Estimates for ideal, clean interfaces

ML-predicted r2SCAN+rVV10 predicts that a film of PbTi3O7(100) [P21/m] on CaGeN2(110) [I-42d] has an interface separation energy of 1.4 J m⁻². ML-predicted r2SCAN+rVV10 gives a film of ScTe(10-10) [P63/mmc] on Fe(111) [Im-3m] an interface separation energy of 2.1 J m⁻². ML-predicted r2SCAN+rVV10 gives a film of BaMoO3(110) [Pm-3m] on AlInN2(100) [Pmc21] [wurtzite (11-20)] (remark: this method failed a lab check: work of separation) an interface separation energy of 2.1 J m⁻². ML-predicted r2SCAN+rVV10 gives a film of MnAs(10-10) [P63/mmc] on PtCoO2(0001) [R-3m] an interface separation energy of 3.8 J m⁻².